Values estimated by a neural network for real and hypothetical materials (not simulated directly):

When a-Ta0.73Pb0.27Ox is calculated with ML-r²SCAN+rVV10 (remark: a learned potential made the glass), the Young's modulus (Y) is 64 GPa.
We ran ML-r²SCAN on Ti4Pd3P (titanium palladium phosphide) (space group P21) and found that its ρ(300 K) is 144 μΩ-cm.
We ran ML-r²SCAN on Ta3SiN (space group Cmcm) and found that its direction-averaged coefficient of linear thermal expansion (CLTE) at 300 K is 6.4 ppm/°C.
We ran ML-r²SCAN+rVV10 with HSE06 band edges on P4/nmm LiOH(001) on Pbam Pb3O4(100) and found that its band offset VBM(film) − VBM(substrate) is -0.32 eV.